Machine-learning estimates for known or invented materials

Formula	Symmetry	Case	Method	Remark	Result
amorphous In-Sn-Ba-Zn-O (cation ratio In:Sn:Ba:Zn = 43:35:11:11)	-	-	ML-DFT (r2SCAN)	a learned potential made the glass	ε(0) 15.0
(100)-oriented MgCaSiB₂O₇ surface	No. 14	from the bulk band edges	ML-hybrid DFT (HSE06)	-	E_vac − E_VBM 7.40 eV